Surrogate-model predictions

Formula, Functional, Remark, Work of separation W_sep [J m-2]
Fm3̄m Pd(111) on a Pnma Sb₂Se₃(100) substrate, estimated r²SCAN+rVV10, this method failed a lab check: work of separation, 1.87
Cmcm CaAg(010) on Cc Cu2SiS3(010), estimated r²SCAN+rVV10, this method failed a lab check: work of separation, 1.57
P2/c InNbO₄(110) on a R3̄m Ca₂AsI(101̄4) substrate, estimated r²SCAN+rVV10, -, 1.09
Fddd TiSi₂(001) on a Cmcm YSi(001) substrate, estimated r²SCAN+rVV10, -, 2.07
Fm3̄m BaF₂(110) on a P4/nmm AcOCl(001) substrate, estimated r²SCAN+rVV10, -, 0.57
I4̄2d CuGaSe₂(110) on a F4̄3m NdPdBi(110) substrate, estimated r²SCAN+rVV10, -, 1
I41/a CaMoO4(001) on P63/mmc Li3As(0001), estimated r²SCAN+rVV10, -, 0.63
Zr(0001)–Mo-ended Mo₃Si(110) (A15 type) interface, estimated r²SCAN+rVV10, "this method has passed no lab check, and failed one on pairs that react", 4.44
F-43m HfPdSn(110) on I-42d CuInS2(110), estimated r²SCAN+rVV10, -, 1.73
I4/mmm HfH₂(101) on a P4/nmm CuMnAs(001) substrate, estimated r²SCAN+rVV10, -, 2.56
Pm3̄m HfIr₃(111) on a Pa3̄ PdSb₂(111) substrate, estimated r²SCAN+rVV10, -, 3.03
Fm3̄m Au(110) on an I4̄2m Cu₂CdGeTe₄(110) substrate, estimated r²SCAN+rVV10, this method failed a lab check: work of separation, 1.32